Machine-learning estimates, not calculations

1. 4H-SiC, complex of the C interstitial and one Ga atom in place of a host C atom at nearest-neighbour separation: ML-HSE06 (remark: shallow levels aren't counted) thermodynamic charge transition level (0/-1) from the valence band 2.24 eV
2. zinc-blende GaP, arsenic on the phosphorus site next to potassium substituting for gallium: estimated HSE06 (remark: shallow levels aren't counted) ε(+1/0) referenced to the valence band edge 0.07 eV
3. silicon, Pd at a Si site paired with Sb in place of one Si atom: ML-HSE06 (remark: shallow levels aren't counted) energy of the +1/0 transition above the valence band top 0.52 eV
4. α-quartz SiO2 (space group P3221), Re on Si's site next to a vacancy of Si: ML-HSE06 (remark: shallow levels aren't counted) +3/+2 thermodynamic level (from VBM) 0.2 eV
5. Hf0.5Zr0.5O2 in hafnia's polar orthorhombic form, with Hf and Zr in alternate (001) planes, As substituting for Hf paired with Ta in place of one Hf atom: ML-HSE06 (remark: shallow levels aren't counted) ε(-3/-4) above the valence band maximum 5.37 eV
6. bixbyite In2O3, Te at a site normally held by O paired with the Zr_In substitutional defect at nearest-neighbour distance: ML-estimated HSE06 (remark: shallow levels aren't counted) +5/+3 level relative to the VBM 0.51 eV
7. rhombohedral perovskite LaAlO3, nearest-neighbour configuration of the F interstitial and one Mn atom in place of a host Al atom: ML-HSE06 (remark: shallow levels aren't counted) +1/0 level relative to the VBM 1.06 eV
8. polar orthorhombic HfO2 (space group Pca21), Se_O-Ta_Hf pair: surrogate HSE06 (remark: shallow levels aren't counted) ε(-4/-5) referenced to the valence band edge 5.71 eV
9. h-BN (space group P63/mmc), Mg at a site normally held by B as a nearest neighbour of As at a site normally held by B: ML-HSE06 (remark: shallow levels aren't counted) +2/+1 thermodynamic level (from VBM) 0.46 eV
10. ceria (CeO2) (space group Fm-3m), nearest-neighbor pair of Cu at a Ce site and a Cd_Ce substitution: ML-estimated HSE06 (remark: shallow levels aren't counted) ε(0/-1) above the valence band maximum 0.83 eV
11. Ge-I, Ge vacancy beside a Te atom occupying a Ge site: estimated HSE06 (remark: shallow levels aren't counted) 0/-1 charge-state transition energy above the VBM 0.23 eV
12. diamond, single H atom replacing C next to Sn substituting for C: ML-predicted HSE06 (remark: shallow levels aren't counted) transition level for +1/0 relative to the VBM 0.23 eV
13. 2H-AlN, K at an interstitial site in the first coordination shell of substitutional Ge on the Al site: surrogate HSE06 (remark: shallow levels aren't counted) -1/-2 thermodynamic level (from VBM) 5.5 eV
14. β-Ga2O3, K_Ga substitution paired with a H atom at an interstitial site: ML-HSE06 (remark: shallow levels aren't counted) thermodynamic charge transition level (+1/0) from the valence band 1.1 eV
15. 2H-WS2 (space group P63/mmc), C substituting for S as a nearest neighbour of substitutional Sc on the W site: ML-HSE06 (remark: shallow levels aren't counted) -1/-2 level, VBM-referenced 0.87 eV
16. orthorhombic Si2N2O, As substituting for O next to a Sn atom occupying a Si site: ML-predicted HSE06 (remark: shallow levels aren't counted) energy of the 0/-1 transition above the valence band top 2.85 eV